# Output of a DFT surrogate for materials that may not exist (not first-principles results)

Q: What does an ML model of the study of adsorption in HSE06 (starting from r²SCAN+rVV10's structures) give for the (11-1) facet of Mn2VO5 (C2/c, no. 15)?
A: The oxygen adsorption energy calculated with the HSE06 hybrid functional is 2.17 eV.

Q: What does ML-r2SCAN give for the point defect V_Zn^{0} in ZrZnGaN3 (I41/amd, no. 141) (Zn-rich)?
A: The formation energy is 2.78 eV.

Task: estimate the ML-r2SCAN result for ZrCr3Mo4O14 (P-43m, no. 215).
Answer: G-modulus 113 GPa

Task: estimate the ML-r2SCAN result for Hg2BeTe3 (Cc, no. 9) (remark: without LO-TO splitting).
Answer: highest phonon wavenumber at q = 0 (without LO–TO splitting) 431 1/cm

Q: What does ML-r²SCAN+rVV10 give for the Ti-terminated CaTiO3(010)/Ir(111) interface (remark: this method failed a lab check)?
A: The work of interfacial separation per unit area is 1.55 J/m2.

Q: What does ML-HSE06 + spin-orbit coupling give for the AlP0.3125As0.6875/Ga0.875In0.125P heterojunction grown on GaAs(001) (remark: this method failed a lab check)?
A: The CBO (In0.125Ga0.875P relative to AlAs0.6875P0.3125) is 0.17 eV.

Task: estimate the ML-HSE06 result for Ca on Pb's site in Pb2ZrHfO6 (R3m) (remark: further charges may be stable).
Answer: donor level (+/0) above Ev 0.32 eV

Q: What does ML-r²SCAN+U+rVV10 give for CoZrBr6 (C2/c, no. 15)?
A: The me* is 9.4 mₑ.